ML estimates for known or invented materials (not calculations).

[ML-DFT-r2SCAN] FeOsSi2Y (I-4m2), (102)-oriented surface: surface energy = 1.90 J m-2
[ML-r2SCAN+rVV10] hexagonal Ti2InN(0001) on a rhombohedral AlF3(11-20) substrate (remark: this method failed a lab check): work of separation = 1.43 J m-2
[ML-HSE06 + SOC] In0.125Ga0.875As0.5625P0.4375/ZnS0.4375Te0.5625 on GaAs(001) (remark: this method failed a lab check): Ec(ZnS0.4375Te0.5625) - Ec(In0.125Ga0.875As0.5625P0.4375) = 0.37 eV
[ML-DFT-r2SCAN] Cs4Sc3RhO8 (P1): static dielectric constant ε0 = 12.5
[ML-DFT-HSE06] CdCl4Na2 (Pbam): predicted bandgap = 5.11 eV
[ML-DFT-HSE06] B2Ba2MgO6 (R-3m), Dy-for-Ba substitution (remark: further charges may be stable; 4f levels left out): (0/1+) donor level above the valence band = 4.67 eV
[ML-DFT-r2SCAN] Pt9Sn2Ge (P4/mmm): plasma energy ħω_p = 1.99 eV
[an ML model of a learned potential] amorphous Si0.83Al0.1Ti0.07O1.04N0.61: dens. = 2.67 g cm⁻³
[ML-r2SCAN with HSE06 band edges] magnesium cyanamide (MgCN2) (R-3m), Ag-for-Mg substitution, in the growth that favours it most (remark: further charges may be stable): midgap formation energy = 3.28 eV
[ML-DFT-r2SCAN] Ag3Ca2CrGa2Ir2 (I-42m): shear modulus μ = 30.9 GPa
[ML-DFT-r2SCAN] ZnBe on amorphous HfSiO4 (remark: a learned potential made the glass; this method failed a lab check): EWF = 3.95 eV
[ML-DFT-r2SCAN] Ba3Ga5 (Cmcm): electrical resistivity at 300 K = 114 μΩ-cm
[an ML model of a dielectric-dependent hybrid + SOC] junction between AgNbSe3 and K0.5Na0.5TaO3, strained to SrTiO3 (001) (remark: this method failed a lab check): Ec(K0.5Na0.5TaO3) - Ec(AgNbSe3) = 0.57 eV
[ML-r2SCANh] Zn2GeSiN4 (Pmn21): static dielectric constant ε0 = 9.2
[ML-r2SCAN+rVV10] GePtSc (Pnma): predicted bandgap = 0.00 eV
[ML-DD-RSH-CAM] Ga2MgN4Sn (Pc), N vacancy (remark: further charges may be stable): (1−/0) acceptor level above the valence band = 3.23 eV
[ML-DFT-r2SCAN] crystalline Ta3V on an a-Al2O3 substrate, with 2 O/nm² at the interface (remark: a learned potential made the glass; this method failed a lab check): EWF = 3.99 eV
[ML-DFT-r2SCAN] Au4Sn4Tl3 (Immm), (100)-oriented surface: surface energy = 0.41 J m-2
[ML-r2SCAN+rVV10] Ba4GaSb4 (P4_2/nmc): formation energy per atom = -1.09 eV atom⁻¹
[ML-r2SCAN+rVV10 with HSE06 band edges] Os(0001) on NaTaO3(010) (orthorhombic perovskite structure): n-type barrier height = 0.67 eV
[ML-DD-RSH-CAM] K2LiInAs2 (Cmce), C on As's site (remark: further charges may be stable): (0/1+) donor level above the valence band = 0.38 eV
[ML-DFT-r2SCAN] Mg2Ru11Zn13 (C2/m): predicted bandgap = 0.00 eV
[ML-r2SCAN with HSE06's shift] amorphous SiO2-MgO-Al2O3 (molar ratio 73.5:18.4:8.1) (remark: a learned potential made the glass; this method failed a lab check): predicted optical band gap (Tauc) = 6.53 eV
[ML-r2SCAN+rVV10] LuBiS3 (R3m): lattice contribution to the thermal conductivity at 300 K (directional average, single isotope per element, r2SCAN + BTE) = 4.0 W/m·K